Machine-learned estimates follow: all values approximate what the named method would give, and none is a calculation or measurement. Some random noise has been added.

What does ML-estimated HSE06 give for the total binding energy of the Zn2BeV cluster in germanium (remark: all defects neutral)? about 2.9 eV.
With the ML-estimated HSE06 functional, the binding energy (separated minus paired, all defects neutral) for the Cr_Si substitutional defect adjacent to Mn substituting for Ge in SiGe works out to 2.3 eV.
Within ML-estimated r2SCAN, the energy of segregation (dopant at the optimal interface site minus dopant in the semiconductor) for a single Bi atom replacing Si where amorphous Mg0.8Al0.2O1.1 meets Si(001) (remark: an idealized interface; a learned potential made the glass) comes to -0.1 eV.
If you need the segregation energy (dopant energy at the best interface site minus that inside the semiconductor) for substitutional Bi on the Si site in the interfacial region of ZrCr2 (relaxed from COD 1524738)/Si(001) (remark: an idealized interface), ML-estimated r2SCAN gives -1.61 eV.
Q: What is the ML-estimated HSE06 neutral-pair binding energy (positive when the pair is more stable than its separate neutral parts) for a pair of adjacent defects in θ-Al2O3 comprising Zn substituting for Al and W at an interstitial site? A: about 6.4 eV.
For the defect-pair binding energy (all species neutral, positive for attraction) of anatase TiO2 with substitutional H on the O site sitting right next to a single Cr interstitial, ML-estimated HSE06 yields 1.86 eV.
Using ML-estimated r2SCAN+rVV10, we find that the work of adhesion (energy per area to part the interface into relaxed surfaces, leaving the impurity where the energy is lower) for a layer of Ta(110) on a substrate of anti-rutile-type Ti2N(111) with O at a coverage of 0.44 ML sandwiched between them (remark: this method has passed no lab check, and failed one on pairs that react) is 2.7 J/m².
Method: ML-estimated r2SCAN; property: work of separation (relaxed, with the impurity staying on whichever surface gives the lower energy); structure: the Al3Sc(111)/WSi2(001) (molybdenum disilicide structure) boundary decorated with P at a coverage of 0.58 ML (remark: not checked against measurements); value: about 1.0 J/m2.
Estimated binding energy (neutral pair relative to its separate neutral parts, positive if bound) for the B_Si substitutional defect immediately neighbouring the Li interstitial in SiGe (ML-estimated HSE06): about 1.11 eV.
The binding energy (energy released when two neutral defects form a neutral pair) obtained with ML-estimated HSE06 for the nearest-neighbour configuration of one N atom in an interstitial position and Pt occupying one Ge site in SiGe (F-43m) is 0.9 eV.
Entry for the first-neighbour pair formed by one S atom in an interstitial position and Br occupying one Ge site in germanium: ML-estimated HSE06 defect-pair binding energy (all species neutral, positive for attraction) = 2.3 eV.
